crystal & theory & remark & electron Schottky barrier [eV] \\
\hline
cubic TiRu (100)/tetragonal BaS$_3$ (001) interface & ML-r2SCAN+rVV10 with HSE06 band edges & this method failed a lab check & 0.68 \\
Fm-3m Al(111) on Cmcm CaSO4(001) & ML-r2SCAN+rVV10 with HSE06 band edges & this method failed a lab check & 3.18 \\
I4/m Nb5Te4(110) on I4122 CdAs2(100), fit 2 & ML-r2SCAN+rVV10 with HSE06 band edges & this method failed a lab check & 0.29 \\
cubic Nb$_3$Ge (110)/orthorhombic BaZnOS (010) interface & ML-r2SCAN+rVV10 with HSE06 band edges & this method failed a lab check & 0.55 \\
tetragonal CuAl$_2$ (110)/rhombohedral ZnPtF$_6$ (12$\bar{3}$2) interface & ML-r2SCAN+rVV10 with HSE06 band edges & this method failed a lab check & 1.01 \\
tetragonal ZrSiS (001)/tetragonal MgAs$_4$ (101) interface & ML-r2SCAN+rVV10 with HSE06 band edges & this method failed a lab check & 0.89 \\
fcc Pd (111)/rhombohedral SnS (0001) interface & ML-r2SCAN+rVV10 with HSE06 band edges & this method failed a lab check & 0.44 \\
trigonal HfTe$_2$ (0001)/wurtzite-derived Zn$_2$PN$_3$ (100) interface & ML-r2SCAN+rVV10 with HSE06 band edges & this method failed a lab check & 3.33 \\
P4/nmm ZrSiS(001) on P21/c Ca3WO6(001) & ML-r2SCAN+rVV10 with HSE06 band edges & this method failed a lab check & 1.25 \\
fcc Pd (110)/hexagonal K$_3$P (10$\bar{1}$0) interface & ML-r2SCAN+rVV10 with HSE06 band edges & this method failed a lab check & 0.09 \\
Fm-3m Ir2P(110) on F-43m AlAs(110) & ML-r2SCAN+rVV10 with HSE06 band edges & this method failed a lab check & 0.82 \\
cubic Fe$_3$O$_4$ (111)/rhombohedral RbPrSe$_2$ (0001) interface & ML-r2SCAN+rVV10 with HSE06 band edges & this method failed a lab check; 4f levels left out & 2.27 \\
P63/mmc V2AlC(0001) on F-43m ZnS(110) & ML-r2SCAN+rVV10 with HSE06 band edges & this method failed a lab check & 0.76 \\
hexagonal TaB$_2$ (10$\bar{1}$2)/hexagonal GaN (0001)A interface, coincidence cell 2 & ML-r2SCAN+rVV10 with HSE06 band edges & this method failed a lab check & 1.21 \\
hexagonal Ru$_2$B$_3$ (10$\bar{1}$1)/fergusonite GdNbO$_4$ (110) interface & ML-r2SCAN+rVV10 with HSE06 band edges & this method failed a lab check; 4f levels left out & 1.72 \\
cubic ScS (100)/rhombohedral KErTe$_2$ (11$\bar{2}$0) interface, coincidence cell 4 & ML-r2SCAN+rVV10 with HSE06 band edges & this method failed a lab check; 4f levels left out & 0.33 \\